Estimates, from a fitted model

# ML-estimated low-frequency dielectric constant; ML-estimated formation enthalpy [eV/atom]
K$_2$SrSnCO$_6$: 9.7, -2.25
Cu$_{0.21}$Ag$_{0.79}$Cl: 8.5, -0.66
Ba2TiSi2Se8 [Cmm2]: 15.3, -1.33
Ba$_2$TbNb$_{0.97}$Ru$_{0.03}$Ce$_{0.018}$O$_{6.04}$: 38.6, -3.37
RbPrTe$_3$Cd: 12.7, -1.22
Cu3As2H4O10: 7.2, -1.16
MgZrNb2C1.2O6.8: 17.2, -2.71
KNdO2: 13.8, -2.93
CaGeS3: 10.2, -1.25
Ca$_2$MgWSe$_6$: 15.0, -1.24
Sr$_5$Ta$_{3.71}$Nb$_{0.29}$O$_{15}$: 34.6, -3.31
Sr$_3$ZnSb$_2$O$_9$: 17.1, -2.46
rhombohedral Ba$_3$NdTa$_3$O$_{12}$ [R-3m]: 31.4, -3.38
K1.42Na0.58MgC2O6: 6.3, -2.14
SrSi$_2$NiSe$_6$: 12.3, -0.87
Al$_{0.49}$B$_{0.51}$N: 9.0, -1.38
cubic Sc$_2$NiO$_4$ [Fd-3m]: 12.4, -3.12
BaTa2CaO7: 44.2, -3.29
MgTeH$_2$O$_5$: 8.4, -1.63
VY$_{0.93}$Bi$_{0.07}$O$_4$: 11.9, -3.11
Er$_2$Cd$_3$Ga$_2$SiO$_{11}$: 13.3, -2.57
Dy0.4Y0.6H3O3: 12.3, -2.12
LaNO$_4$: 9.4, -1.84
trigonal Sr$_5$Ta$_{2.47}$Nb$_{1.53}$O$_{15}$ [P-3m1]: 35.3, -3.29